Machine-learning estimates, not calculations

ML-HSE06 run on hexagonal La2O3, one F atom in place of a host O atom and the Be interstitial on neighbouring sites finished: stabilization energy of the pair in F_O(+1) + Be_i(0) → F_O–Be_i(+1) = 0.1 eV